Surrogate-model predictions

A-type La2O3, Ti_La-V_O pair by ML-predicted HSE06 -> stabilization energy of the pair in Ti_La(0) + v_O(+1) → Ti_La–v_O(+1) 0.33 eV
β-Ga2O3 in C2/m, substitutional Fe on the Ga sublattice paired with Nb at a Ga site by ML-estimated HSE06 -> binding energy (positive if they attract) (Fe_Ga(0) + Nb_Ga(+1) → Fe_Ga–Nb_Ga(+1)) 0.25 eV
monoclinic ZrO2, Mg on the Zr site paired with an extra, interstitial Ni atom by estimated HSE06 -> complex binding energy for total charge -1 1.18 eV
ZrSiO4 in I41/amd, nearest-neighbor pair of a Fe interstitial and a missing Si atom by ML-HSE06 -> energy lowering upon pairing, v_Si(-2) + Fe_i(+1) → v_Si–Fe_i(-1) 5.18 eV
rutile SnO2 in P42/mnm, substitutional nitrogen on the oxygen sublattice beside a Fe_Sn substitution by ML-predicted HSE06 -> pair binding energy (Fe_Sn(+1) + N_O(0) → Fe_Sn–N_O(+1)) 0.51 eV
4H-SiC, Ca replacing a Si atom next to a Si vacancy by surrogate HSE06 -> energy lowering upon pairing, Ca_Si(-2) + v_Si(-2) → Ca_Si–v_Si(-4) -1.01 eV
wurtzite GaN, Mn on Ga's site next to interstitial K by ML-HSE06 -> Fermi-level-dependent binding energy at the valence band's top -0.58 eV
wurtzite ZnO, one La atom in place of a host Zn atom in the first coordination shell of N occupying one O site by ML-predicted HSE06 -> pair binding energy (La_Zn(+1) + N_O(+3) → La_Zn–N_O(+4)) -1.16 eV
rhombohedral LaAlO3 in R-3c, 1NN complex of the Cl-on-O substitution with a single F interstitial by surrogate HSE06 -> binding energy (positive if they attract) (Cl_O(+2) + F_i(+1) → Cl_O–F_i(+3)) 0.98 eV
HfZrO4 in Pc, As substituting for O next to Ta occupying one Hf site, an ordered alloy by ML-predicted HSE06 -> pair binding energy (As_O(+3) + Ta_Hf(+1) → As_O–Ta_Hf(+4)) -0.06 eV
bulk 2H-MoS2, In_Mo-V_S pair by estimated HSE06 -> binding energy (Fermi level at mid-gap) 0.64 eV
2H-AlN, Br-on-N substitution with the Co interstitial as its nearest neighbour by ML-HSE06 -> binding energy (Fermi level at the conduction band's bottom) 0.79 eV
bixbyite In2O3 in Ia-3, B replacing an In atom next to a Be atom occupying an In site by ML-predicted HSE06 -> binding energy of the pair in charge state +1 0.66 eV
α-quartz SiO2, yttrium atom occupying a silicon site next to a copper interstitial by estimated HSE06 -> binding energy of the neutral pair 6.18 eV
germanium, complex of the As_Ge substitutional defect and a single Cu interstitial at nearest-neighbour separation by surrogate HSE06 -> complex binding energy with E_F at the conduction band's bottom 0.1 eV
monoclinic HfO2 in P21/c, La atom occupying a Hf site next to an extra, interstitial Hf atom by estimated HSE06 -> binding energy (positive if they attract) (between neutral defects) 4.8 eV
zinc-blende GaSb in F-43m, nearest-neighbor pair of zirconium at a gallium site and zinc substituting for gallium by ML-HSE06 -> binding energy (positive if they attract) (between neutral defects) 1 eV
cubic BN, single Co interstitial and the Sc_B substitutional defect side by side by ML-HSE06 -> association energy for Sc_B(0) + Co_i(0) → Sc_B–Co_i(0) 0.81 eV
zinc-blende GaAs, vacancy on the Ga sublattice directly beside the Se_As substitutional defect by ML-predicted HSE06 -> binding energy (attraction positive) for Se_As(+1) + v_Ga(-2) → Se_As–v_Ga(-1) 1.17 eV
crystalline InGaZnO4, with Ga and Zn ordered in rows, nearest-neighbour configuration of Ag on the In sublattice and a single Fe atom replacing Zn by ML-estimated HSE06 -> neutral complex dissociation energy 1.97 eV
zinc-blende AlAs, Mn_Al-F_i complex by surrogate HSE06 -> binding energy for all-neutral constituents 0.74 eV
SiGe, ordered as zinc blende (the real alloy is random), Ag on Ge's site next to Sb on Si's site by ML-predicted HSE06 -> E_B (neutral) 1.38 eV
bixbyite Sc2O3, Zr at a Sc site beside Ag substituting for Sc by ML-estimated HSE06 -> binding energy (positive if they attract) (between neutral defects) 4.27 eV
Si-I, complex of Ag in place of one Si atom and a F atom at an interstitial site by ML-predicted HSE06 -> binding energy for E_F pinned at mid-gap 0.89 eV
zinc-blende InP in F-43m, complex of Na replacing an In atom and S replacing a P atom by ML-HSE06 -> energy gain upon Na_In(-1) + S_P(+1) → Na_In–S_P(0) 0.86 eV
tungstenite (WS2) in P63/mmc, nearest-neighbour configuration of La at a site normally held by W and Cl substituting for S by estimated HSE06 -> binding energy (positive if they attract) (Cl_S(+1) + La_W(-2) → Cl_S–La_W(-1)) 1.55 eV
Cu2O in Pn-3m, Lu replacing a Cu atom paired with a N_i interstitial by surrogate HSE06 -> fixed-charge binding energy (q = +1) 1.92 eV
cubic diamond (C), Cl atom at an interstitial site beside a B atom occupying a C site by surrogate HSE06 -> binding energy of the complex formed via B_C(-1) + Cl_i(+1) → B_C–Cl_i(0) 2.01 eV
rutile (TiO2), Na_Ti-Nb_Ti pair by surrogate HSE06 -> complex binding energy, Na_Ti(-1) + Nb_Ti(+1) + h⁺ → Na_Ti–Nb_Ti(+1) 0.23 eV
ceria (CeO2) in Fm-3m, first-neighbour pair formed by Ag substituting for Ce and one N atom in an interstitial position by ML-HSE06 -> association energy for Ag_Ce(-3) + N_i(+1) → Ag_Ce–N_i(-2) 1.44 eV
B1 MgO, substitutional Zn on the Mg site next to the Cu-on-Mg substitution by ML-estimated HSE06 -> stabilization energy of the pair in Cu_Mg(-1) + Zn_Mg(0) → Cu_Mg–Zn_Mg(-1) 0.18 eV